Machine-learning estimates, not calculations

Calculations on interstitial C carrying total charge +2 in ZnSe (F-43m) (zinc-blende) with ML-predicted r2SCAN yield a migration barrier of 0.89 eV. Calculations on Ag on Ga's site next to N on O's site in InGaZnO4 (P2/m) (an ordered alloy) with surrogate HSE06 yield a binding energy of the +4 complex of 2.63 eV. With ML-HSE, we obtain for a vanadium interstitial neighboring a F interstitial in 2H-tungsten diselenide (P6₃/mmc) an E_b (positive means attraction) for neutral pair from neutral constituents of 1.82 eV. With surrogate HSE06, we obtain for substitutional C on the S site in the first coordination shell of a single Zr atom replacing Mo in 2H-MoS2 (P63/mmc) a defect-pair binding energy for C_S(0) + Zr_Mo(-2) → C_S–Zr_Mo(-2) of 0.03 eV. Calculations on a complex of Fe in place of one La atom and a vacant O site in hexagonal La2O3 with ML-estimated HSE06 (remark: shallow levels aren't counted) yield a thermodynamic charge transition level (+2/+1) from the valence band of 2.44 eV. Calculations on the +2 state of Cr atom at an interstitial site in 3C-SiC with ML-predicted r2SCAN yield a rate-limiting migration barrier of 2.82 eV. Calculations on the Al_C-Cr_i pair in diamond (C) with surrogate HSE06 (remark: shallow levels aren't counted) yield a 0/-1 level relative to the VBM of 4.77 eV. Calculations on P substituting for Ge and the Br-on-Si substitution side by side in zinc-blende SiGe (F-43m) (an ordered alloy) with estimated HSE06 (remark: shallow levels aren't counted) yield a +1/0 level, VBM-referenced of 0.55 eV. With surrogate HSE06, we obtain for As on O's site next to Si on O's site in cuprite Cu2O (remark: shallow levels aren't counted) a transition level for +1/0 relative to the VBM of 0.63 eV. Calculations on P on Y's site next to interstitial K in bixbyite Y2O3 with surrogate HSE06 yield a charge-neutral pair binding energy of 1.6 eV. With estimated HSE06, we obtain for Ta_int with charge +1 in AlAs (zinc-blende) a hopping barrier for long-range diffusion of 1.81 eV. With estimated HSE06, we obtain for a nitrogen atom at an interstitial site beside titanium at a hafnium site in hafnon (HfSiO4) a defect-pair binding energy for Ti_Hf(0) + N_i(0) → Ti_Hf–N_i(0) of 0.65 eV. With estimated HSE06, we obtain for the first-neighbour pair formed by Cl at an interstitial site and the Mg-on-B substitution in hexagonal BN (remark: shallow levels aren't counted) a E(0/-2) − E_VBM of 4.48 eV. With estimated HSE06, we obtain for one C atom in place of a host Si atom paired with one Ag atom in place of a host Si atom at nearest-neighbour distance in α-quartz SiO2 (remark: shallow levels aren't counted) a location of ε(+1/0) above the valence band edge of 0.96 eV. With ML-predicted HSE06, we obtain for an extra F atom between lattice sites in the first coordination shell of one Ni atom in an interstitial position in polar orthorhombic HfO2 (remark: shallow levels aren't counted) a transition level above valence band (+2/+1) of 1.27 eV. Calculations on Cl substituting for N next to a S atom occupying an O site in sinoite (Si2N2O) with ML-HSE06 yield an association energy for Cl_N(+2) + S_O(0) → Cl_N–S_O(+2) of 0.25 eV. With estimated HSE06, we obtain for Ni on Ca's site next to interstitial Cu in fluorite CaF2 a binding energy with the Fermi level at mid-gap of 0.77 eV. Calculations on the nearest-neighbour pair of one Ti atom in place of a host Be atom and a single Mg atom replacing Be in wurtzite BeO with surrogate HSE06 (remark: shallow levels aren't counted) yield a position of the -3/-4 level above the VBM of 9.5 eV. Calculations on Sn at a site normally held by Mg directly beside Sn on the Mg sublattice in MgO (Fm-3m) with ML-predicted HSE06 yield a charge-conserving binding energy for Sn_Mg(+2) + Sn_Mg(+2) → Sn_Mg–Sn_Mg(+4) of -1.79 eV. Calculations on tantalum migration by the interstitial mechanism in BAs (F-43m) (zinc-blende, charge +4) with ML-predicted HSE06 yield a migration energy of 2.59 eV. With ML-HSE06, we obtain for the Be_In-Co_i pair in zinc-blende InP a pair binding energy (Be_In(-1) + Co_i(+1) → Be_In–Co_i(0)) of 0.59 eV. Calculations on interstitially diffusing Co in the +1 charge state in zinc-blende ZnS with ML-estimated HSE06 yield a kinetic barrier to long-range diffusion of 0.6 eV. With ML-predicted HSE06, we obtain for the Si_La-Sr_La pair in rhombohedral LaAlO3 a binding energy (positive if they attract) (Si_La(-1) + Sr_La(-1) → Si_La–Sr_La(-2)) of 0 eV. With ML-predicted HSE06, we obtain for Zn on Zr's site next to interstitial Co in monoclinic ZrO2 (P21/c) a pair binding energy at total charge -2 of 0.75 eV. With ML-predicted HSE06, we obtain for the Mn_Al-S_N pair in wurtzite AlN (P63mc) a Fermi-level-dependent binding energy at the valence band's top of -0.88 eV. With ML-predicted HSE06, we obtain for the Ge_Hf-Y_Zr complex in Hf0.5Zr0.5O2 in hafnia's polar orthorhombic form, with Hf and Zr in alternate (001) planes a binding energy (positive if they attract) (between neutral defects) of 0.48 eV. Calculations on the La_Sr-Zn_Ti pair in tetragonal SrTiO3 (I4/mcm) with surrogate HSE06 (remark: shallow levels aren't counted) yield a +1/-1 level, VBM-referenced of 0.74 eV. Calculations on hafnium substituting for aluminum paired with an extra, interstitial nitrogen atom in α-Al2O3 with surrogate HSE06 (remark: shallow levels aren't counted) yield a +1/0 level relative to the VBM of 2.73 eV. Calculations on the +2 state of Be in interstitial configuration in ZnTe (F-43m) (zinc-blende) with surrogate r2SCAN yield an energy barrier for diffusion (excluding formation) of 0.51 eV. Calculations on the Zr_Sc substitutional defect and one C atom in place of a host Sc atom on neighbouring sites in cubic Sc2O3 (Ia-3) with ML-HSE06 (remark: shallow levels aren't counted) yield a +3/+2 level, VBM-referenced of 0.28 eV. Calculations on Pd on interstitial sites, q = 0 in In2O3 (bixbyite) with ML-predicted r2SCAN yield a kinetic barrier to long-range diffusion of 0.83 eV. With estimated HSE06, we obtain for the nearest-neighbour pair of an interstitial Mn atom and Cl at an interstitial site in zinc-blende GaP a binding energy of the pair in charge state +2 of 0.42 eV.